Surrogate-model predictions

Crystal & Method & Remark & Work of separation [J/m2] \\
\hline
hexagonal WS$_2$ (0001) covered by cubic BaMoO$_3$ (111) & ML-predicted r²SCAN+rVV10 & this method failed a lab check: work of separation & 2.08 \\
P213 CoSi(100) on P-3m1 Co2AlSi2(11-20) & ML-predicted r²SCAN+rVV10 & - & 3.27 \\
Cmcm Pd3S(001) on I41/amd ZrSiO4(100) & ML-predicted r²SCAN+rVV10 & this method failed a lab check: work of separation & 0.87 \\
B2 ErMg (110) covered by hexagonal Nb$_3$S$_4$ (10-10) & ML-predicted r²SCAN+rVV10 & - & 2.26 \\